Formula & Symmetry & System & Theory & Remark & Result \\
\hline
monolayer Bi$_{2}$Te$_{3}$ on a Sn (101) electrode & - & - & ML-r2SCAN+rVV10 & - & unrelaxed work of separation 0.4 J/m² \\
CuSr$_{2}$ & P4/nmm & - & ML-DFT-r2SCAN & - & formation energy 0.0 eV/atom \\
monolayer WS$_{2}$ on an Ag (111) electrode & - & - & ML-r2SCAN+rVV10 with HSE06 band edges & this method failed a lab check & electron barrier 0.4 eV \\
Cs3Ga2(AsO4)3 & Cmc21 & - & ML-DFT-r2SCAN & - & hole mass 18 m_e \\
Ge$_{2}$Sb$_{2}$SeS & P2$_{1}$/c & - & ML-r2SCAN and r2SCAN+rVV10 & - & electronic permittivity 13 \\
GeS$_{2}$ & I$\bar{4}$2d & Ge-on-S antisite defect (Ge$_{\mathrm{S}}$) & ML-r2SCAN with HSE06 band edges & further charges may be stable & transition level above valence band (0/-1) 2.2 eV \\
Nb$_{6}$GeSe$_{5}$ & C2/m & - & ML-DFT-HSE06 & - & predicted band gap 0.0 eV \\
CaAg$_{3}$In$_{2}$(0001) slab & P6$_{3}$/mmc & - & ML-DFT-r2SCAN & - & surface energy 0.8 J/m2 \\
YCo$_{2}$Zn$_{3}$ & P6/mmm & - & ML-DFT-r2SCAN & - & plasma frequency 2.7 eV \\
Rh (111) on top of LiNbO$_{3}$ (11$\bar{2}$0) & - & - & ML-r2SCAN+rVV10 & this method failed a lab check & work of separation 1.4 J/m² \\
Cu (001) on top of anatase-structured TiO$_{2}$ (001) & - & - & ML-r2SCAN+rVV10 & this method failed a lab check & work of separation 1.2 J/m² \\
Ca5In2P6 & Pbam & - & ML-r2SCAN+rVV10, without spin-orbit coupling, averaged at 300 K, over all directions & - & mean hole mass 0.6 mₑ \\
amorphous Y0.6B0.4O1.5 on Ge7Sn & - & - & ML-r2SCAN with hybrid band edges & a learned potential made the glass; this method failed a lab check & electron barrier 3.6 eV \\
PdRh$_{2}$Te$_{2}$ & Ibam & - & ML-DFT-r2SCAN & - & plasma frequency 2.8 eV \\
fcc Au & - & zirconium dissolved at low concentration & ML-DFT-r2SCAN & - & heat of solution from its element -1.8 eV \\
Zr$_{3}$InSi$_{2}$ & P$\bar{6}$m2 & - & ML-DFT-r2SCAN & - & phonon-limited resistivity at 300 K 29 μΩ cm \\
SrYSiBiS$_{6}$ & P$\bar{1}$ & - & ML-DFT-HSE06 & without LO-TO splitting & highest zone-center phonon frequency 559 cm-1 \\
amorphous Al0.6Nd0.4O1.09N0.27 on GaN & - & - & ML-r2SCAN with hybrid band edges & a learned potential made the glass; this method failed a lab check; 4f levels left out & electron barrier 1.7 eV \\
BaCuGaIO$_{6}$(001) slab & P$\bar{1}$ & - & ML-r2SCAN+U & - & ionization energy 5.0 eV \\
CuSnO3 & R3c & (11-20) surface & ML-RPBE & - & adsorption energy of O by RPBE 2.7 eV \\
amorphous Sn60Zn21Mg13In6 oxide & - & - & ML-r2SCAN+rVV10 & a learned potential made the glass & formation energy -1.8 eV/atom \\
LiTaCuO3 & C2/m & - & ML-DFT-HSE06 & - & predicted band gap 1.5 eV \\
Mo$_{2}$ReRu & Fm$\bar{3}$m & - & ML-DFT-r2SCAN & - & shear modulus 102 GPa \\
4H-SiC channel with an a-In$_{0.6}$Zr$_{0.4}$O$_{1.24}$N$_{0.31}$ dielectric & - & - & ML-r2SCAN with hybrid band edges & a learned potential made the glass; this method failed a lab check & electron barrier -1.6 eV \\
Bi$_{2}$SrTiO$_{6}$ & P2$_{1}$/c & - & ML-r2SCAN+U & - & hole mass 2.7 m_e \\
Zr(CO$_{3}$)$_{2}$(30$\bar{2}$) slab & P2$_{1}$/c & - & ML-r2SCAN+rVV10 & - & surface energy 0.8 J/m2 \\
Ba$_{3}$YLuS$_{6}$(12$\bar{3}$2) slab & R$\bar{3}$c & from the bulk band edges & ML-DFT-HSE06 & - & ionization energy 5.2 eV \\
Cu$_{3}$La(CN$_{2}$)$_{2}$F$_{5}$ & Cm & V$_{\mathrm{F}}$ migration, ion charge: -1, path: the easiest & ML-HSE06 on a learned potential's paths & - & migration barrier 0.4 eV \\
SnGeSe$_{2}$S$_{2}$ & P2$_{1}$/c & - & ML-r2SCAN and r2SCAN+rVV10 & - & static dielectric constant 8 \\
P63mc CdSe(11-20) on Fdd2 PdF4(100) & - & - & ML-r2SCAN+rVV10 with HSE06 band edges & - & valence offset (film less substrate) 1.6 eV \\
Ba$_{29}$La$_{2}$O$_{32}$(100) slab & Cmmm & - & ML-DFT-r2SCAN & - & surface energy 0.4 J/m2 \\
HgIn (10$\bar{1}$4) (R$\bar{3}$m) deposited on PtP$_{2}$ (110) (Pa$\bar{3}$), fit 2 & - & - & ML-r2SCAN+rVV10 & this method failed a lab check & work of separation 1.6 J/m² \\